# Neural-network predictions for real and hypothetical materials (not simulated directly)

triclinic LiMgVTe₃MoO₁₄ [P-1] by ML-r2SCANh (remark: without LO-TO splitting) -> highest Γ-point phonon frequency 904 cm^-1